Surrogate-model predictions

- 4H-SiC, complex of a Zn-on-Si substitution and the H interstitial: ML-HSE06 (remark: shallow levels aren't counted) E(0/−) - E_VBM 0.41 eV
- rocksalt MgO, complex of a C-on-Mg substitution and a Ti-on-Mg substitution: surrogate HSE06 (remark: shallow levels aren't counted) E(2−/3−) - E_VBM 6.39 eV
- wurtzite BeO (P63mc), Sr on Be's site next to Te on O's site: estimated HSE06 (remark: shallow levels aren't counted) E(3+/2+) - E_VBM 0.68 eV
- rutile TiO₂ (P4₂/mnm, no. 136), complex of a Fe-on-Ti substitution and the Fe interstitial: ML-HSE06 (remark: shallow levels aren't counted) E(−/2−) - E_VBM 3.33 eV
- monoclinic HfO₂ (P2₁/c, no. 14), complex of a Fe-on-Hf substitution and a Lu-on-Hf substitution: ML-estimated HSE06 (remark: shallow levels aren't counted) E(0/−) - E_VBM 0.97 eV
- α-Al₂O₃ (R-3c, no. 167), complex of a Mg-on-Al substitution and a Sr-on-Al substitution: ML-HSE06 (remark: shallow levels aren't counted) E(−/2−) - E_VBM 1.93 eV
- zircon (ZrSiO₄), complex of a Ti-on-Si substitution and the N interstitial: ML-estimated HSE06 (remark: shallow levels aren't counted) E(2+/+) - E_VBM 1.75 eV
- beta-Si3N4 (P63/m), Ca on Si's site next to K on Si's site: ML-HSE06 (remark: shallow levels aren't counted) E(2−/3−) - E_VBM 2.52 eV
- zincite (ZnO), complex of a Ni-on-Zn substitution and a Sn-on-Zn substitution: ML-HSE06 (remark: shallow levels aren't counted) E(2+/+) - E_VBM 2.23 eV
- hexagonal La₂O₃, complex of a vacant La site and the Cl interstitial: estimated HSE06 (remark: shallow levels aren't counted) E(0/2−) - E_VBM 1.67 eV
- monoclinic ZrO₂, complex of an As-on-Zr substitution and a Hf-on-Zr substitution: estimated HSE06 (remark: shallow levels aren't counted) E(+/−) - E_VBM 3.15 eV
- Ga1 In1 O4 Zn1 (P2/m, no. 10), complex of a B-on-Zn substitution and an Y-on-Ga substitution, compositionally ordered alloy: surrogate HSE06 (remark: shallow levels aren't counted) E(2+/+) - E_VBM 0.02 eV
- cubic Y2O3 (Ia-3), Zr on Y's site next to interstitial Li: ML-estimated HSE06 (remark: shallow levels aren't counted) E(2+/+) - E_VBM 4.81 eV
- cubic GaAs, complex of a Ga-on-As antisite and a Mg-on-Ga substitution: ML-HSE06 (remark: shallow levels aren't counted) E(−/2−) - E_VBM 1.11 eV
- rutile GeO₂ (P4₂/mnm, no. 136), complex of a Nb-on-Ge substitution and the H interstitial: estimated HSE06 (remark: shallow levels aren't counted) E(2+/0) - E_VBM 3.55 eV
- α-quartz SiO₂, complex of a Cd-on-Si substitution and a Hf-on-Si substitution: ML-HSE06 (remark: shallow levels aren't counted) E(−/2−) - E_VBM 3.25 eV
- 2H-WSe₂, complex of the Co interstitial and the O interstitial: surrogate HSE06 (remark: shallow levels aren't counted) E(+/−) - E_VBM 0.83 eV
- bixbyite In2O3 (Ia-3), Ta on In's site next to W on In's site: estimated HSE06 (remark: shallow levels aren't counted) E(4+/3+) - E_VBM 2.31 eV
- rutile SnO₂ (P4₂/mnm, no. 136), complex of an Ag-on-Sn substitution and the Li interstitial: ML-HSE06 (remark: shallow levels aren't counted) E(2+/+) - E_VBM 0.02 eV
- cubic diamond (C), complex of a substitutional P impurity and a substitutional Te impurity: ML-HSE06 (remark: shallow levels aren't counted) E(3+/2+) - E_VBM 1.53 eV
- cubic GaSb, complex of the Cu interstitial and the vanadium interstitial: ML-predicted HSE06 (remark: shallow levels aren't counted) E(2+/+) - E_VBM 0.38 eV
- c-BAs, complex of a C-on-As substitution and a Ta-on-B substitution: ML-estimated HSE06 (remark: shallow levels aren't counted) E(+/0) - E_VBM 1.1 eV
- monoclinic Ga₂O₃, complex of a Mo-on-Ga substitution and a Ti-on-Ga substitution: ML-predicted HSE06 (remark: shallow levels aren't counted) E(3+/2+) - E_VBM 1.69 eV
- zincblende Si₀.₅Ge₀.₅, complex of a Be-on-Ge substitution and a Ga-on-Si substitution, compositionally ordered alloy: surrogate HSE06 (remark: shallow levels aren't counted) E(−/2−) - E_VBM 0.21 eV
- 2H-MoS2 (P63/mmc), Cl on S's site next to F on S's site: ML-HSE06 (remark: shallow levels aren't counted) E(+/0) - E_VBM 0.62 eV
- zinc-blende ZnS (F-43m), I on S's site next to La on Zn's site: ML-estimated HSE06 (remark: shallow levels aren't counted) E(2+/0) - E_VBM 2.7 eV
- ordered Hf₀.₅Zr₀.₅O₂ (Pc, no. 7), complex of a F-on-O substitution and a Zn-on-Zr substitution, compositionally ordered alloy: surrogate HSE06 (remark: shallow levels aren't counted) E(+/0) - E_VBM 0.95 eV
- cubic Sc₂O₃, complex of a vacant O site and the Li interstitial: ML-predicted HSE06 (remark: shallow levels aren't counted) E(3+/2+) - E_VBM 3.26 eV
- zincblende CdTe (F-43m, no. 216), complex of an In-on-Cd substitution and an O-on-Te substitution: ML-predicted HSE06 (remark: shallow levels aren't counted) E(+/−) - E_VBM 1.49 eV
- zircon-type HfSiO₄, complex of a Cd-on-Si substitution and a Ni-on-Si substitution: ML-HSE06 (remark: shallow levels aren't counted) E(4−/5−) - E_VBM 7.23 eV
- wurtzite GaN (P63mc), S on N's site next to interstitial Cu: estimated HSE06 (remark: shallow levels aren't counted) E(2+/0) - E_VBM 2.57 eV
- wurtzite AlN (P63mc), B on Al's site next to interstitial Ni: ML-predicted HSE06 (remark: shallow levels aren't counted) E(0/−) - E_VBM 5.36 eV